Machine-learning estimates for materials that may not exist:

With ML-r2SCAN + SOC, we obtain for BNH2 [Pmc21] a linear-in-k valence-band spin-splitting parameter of 0.0709 eV Å.
Calculations on BaBr₄Mg [No. 13] with ML-r2SCAN + SOC yield a linear-in-k valence-band spin-splitting parameter of 0.0000 eV Å.
With ML-r2SCAN + SOC, we obtain for BiNaPbS₃ [No. 11] a linear-in-k valence-band spin-splitting parameter of 0.0000 eV Å.
With ML-r2SCAN + SOC, we obtain for Ge₇Mg₁₂Sr₂ [No. 147] a linear-in-k valence-band spin-splitting parameter of 0.0000 eV Å.
With ML-r2SCAN + SOC, we obtain for Ag₁₀Br₈Hg₅I₁₂ [No. 1] a linear-in-k valence-band spin-splitting parameter of 0.1562 eV Å.
Calculations on FO₂Ta [No. 156] with ML-r2SCAN + SOC yield a linear-in-k valence-band spin-splitting parameter of 0.0941 eV Å.
With ML-r2SCAN + SOC, we obtain for K2Ag2CdCl6 [C2/m] a linear-in-k valence-band spin-splitting parameter of 0.0000 eV Å.
Calculations on CsCuSe2 [Cmcm] with ML-r2SCAN + SOC yield a linear-in-k valence-band spin-splitting parameter of 0.0000 eV Å.
Calculations on AlGaMgSe₄ [No. 82] with ML-r2SCAN + SOC yield a linear-in-k valence-band spin-splitting parameter of 0.1151 eV Å.
Calculations on ordered FrI₀.₅Cl₀.₅ [No. 166] with ML-r2SCAN + SOC yield a linear-in-k valence-band spin-splitting parameter of 0.0000 eV Å.
Calculations on C₆H₁₆Br₂P₂Sn [No. 2] with ML-r2SCAN + SOC yield a linear-in-k valence-band spin-splitting parameter of 0.0000 eV Å.
Calculations on ordered SnTe₀.₅S₀.₅ [No. 59] with ML-r2SCAN + SOC yield a linear-in-k valence-band spin-splitting parameter of 0.0000 eV Å.